Sr8Sc3NbO16 in I-42m by ML-HSE06 -> estimated Eg 0.56 eV
MnCr3FeO12 in Pbcm, orthorhombic by ML-HSE06 -> estimated Eg 2.16 eV
Na2MgGaCl7 in P-3m1, trigonal by ML-HSE06+D3 -> estimated Eg 4.86 eV
Cs2Sn(IO3)6 in R-3, rhombohedral by ML-HSE06 -> estimated Eg 4.62 eV
TiSnCo2Ge2 in P-42c, tetragonal by ML-HSE06 -> estimated Eg 0.00 eV
RbTlZrBr6 in P-31c, trigonal by ML-HSE06 -> estimated Eg 3.54 eV
KY2PS2 in P21 by an ML model of an optimally tuned hybrid with spin-orbit coupling -> estimated Eg 1.99 eV
Sr5Tl4ZnO12 in Cm, monoclinic by ML-HSE06 -> estimated Eg 1.72 eV
Al2GaP3 in P1, triclinic by ML-HSE06 -> estimated Eg 2.31 eV
K2Ba(CO3)2 in R-3m by ML-HSE06 -> estimated Eg 5.46 eV
C22H42N4NiO6 in P-1 by ML-HSE06 -> estimated Eg 4.42 eV
Ra2SiS4 in Pnma by ML-G0W0 with spin-orbit coupling -> estimated Eg 4.78 eV
ReFe6O2(PO4)6 in Pm by ML-HSE06 -> estimated Eg 1.59 eV
Pb3BiCaNb3Se13 in P31, trigonal by ML-HSE06 -> estimated Eg 1.22 eV
SiTeSe in P-1, triclinic by ML-HSE06 -> estimated Eg 1.99 eV
EuBi6Sn5Te15 in P31m, trigonal by ML-HSE06 -> estimated Eg 0.48 eV